Surrogate-model predictions for materials that may not exist (not first-principles results):

ML-r2SCAN+U shifted to the HSE06 gap run on strontium lead manganese bromide (Sr₂PbMnBr₈) in P2/m finished: limiting efficiency of a 0.5-micrometre-thick solar cell based on the direct absorption spectrum = 0 %
ML-r2SCAN shifted to the HSE06 gap run on zinc gallium tin arsenide (ZnGa₂SnAs₄) in I-42m finished: limiting efficiency of a 0.5-micrometre-thick solar cell based on the direct absorption spectrum = 30 %